Task: estimate the ML-r²SCAN with HSE06 band edges result for V on Cd's site in AgCuCdSiSe4 (I-4) (in the growth that favours it most) (remark: further charges may be stable).
Answer: formation energy with Fermi level in mid gap 1.06 eV

Q: What does ML-r²SCAN with HSE06 band edges give for H at an interstitial site (H_i) in Ca2BeO3 (P-3m1) (in the growth environment that most promotes this defect) (remark: further charges may be stable)?
A: The formation energy with Fermi level in mid gap is 1.31 eV.

Q: What does ML-r²SCAN+rVV10 with HSE06 band edges give for a Ge atom occupying an As lattice site (Ge_As) in As2SeS2 (P2_1/c) (in the growth environment that most promotes this defect) (remark: further charges may be stable)?
A: The formation energy with Fermi level in mid gap is 0.92 eV.

Q: What does an ML model of the study of a defect (r²SCAN+rVV10, against HSE06's band edges) give for Y at an interstitial site (Y_i) in LiTlZnS2 (I-4m2) (remark: further charges may be stable)?
A: The defect's formation energy in mid-gap, under the growth that favours it is 3.06 eV.

Q: What does ML-r²SCAN+rVV10 with HSE06 band edges give for a Tl atom occupying a Cd lattice site (Tl_Cd) in MgCdTe2 (Cm) (in the growth environment that most promotes this defect) (remark: further charges may be stable)?
A: The formation energy with Fermi level in mid gap is 0.71 eV.

Q: What does ML-r²SCAN+rVV10 with HSE06 band edges give for a Ga-on-Li antisite (Ga_Li) in Li2GaAlTe4 (I-4) (in the growth environment that most promotes this defect) (remark: further charges may be stable)?
A: The formation energy with Fermi level in mid gap is 1.08 eV.

Q: What does ML-r²SCAN with HSE06 band edges give for a Sr-on-O antisite (Sr_O) in SrCa7Zr12O32 (Cm) (in the growth environment that most promotes this defect) (remark: further charges may be stable)?
A: The formation energy with Fermi level in mid gap is 0.02 eV.

Q: What does an ML model of the study of a defect (r²SCAN, against HSE06's band edges) give for Cr on Ge's site in GeSiS4 (I-4) (remark: further charges may be stable)?
A: The defect's formation energy in mid-gap, under the growth that favours it is 1.28 eV.